{"compound": "cubic PtSn2(110) on an orthorhombic Ta5B6(111) substrate", "method": "ML-r2SCAN+rVV10", "work function difference (PtSn2 minus Ta5B6) [eV]": -0.05}
{"compound": "P63/mcm Hf5Si3(10-10) on P-31c Ti6O(10-10)", "method": "ML-r2SCAN+rVV10", "work function difference (Hf5Si3 minus Ti6O) [eV]": 0.68}
{"compound": "cubic LuMg(110) on a trigonal Ni2In3(01-11) substrate", "method": "ML-r2SCAN+rVV10", "work function difference (LuMg minus Ni2In3) [eV]": -0.36}
{"compound": "monoclinic Nb2Se3(10-1) on an orthorhombic NiSi(111) substrate", "method": "ML-r2SCAN+rVV10", "work function difference (Nb2Se3 minus NiSi) [eV]": 0.25}
{"compound": "Cu3Au-type HfIr3(110) on a cubic V3Ge(111) substrate", "method": "ML-r2SCAN+rVV10", "work function difference (HfIr3 minus V3Ge) [eV]": 0.86}
{"compound": "P42/mnm CoGa3(100) on Fm-3m NbN(100)", "method": "ML-r2SCAN+rVV10", "work function difference (CoGa3 minus NbN) [eV]": 1.32}
{"compound": "Fm-3m Ir(111) on Pbcn Mo2C(101), fit 2", "method": "ML-r2SCAN+rVV10", "work function difference (Ir minus Mo2C) [eV]": 1.50}
{"compound": "tetragonal Ir3Si(001) on a tetragonal ZrSiS(001) substrate", "method": "ML-r2SCAN+rVV10", "work function difference (Ir3Si minus ZrSiS) [eV]": 0.54}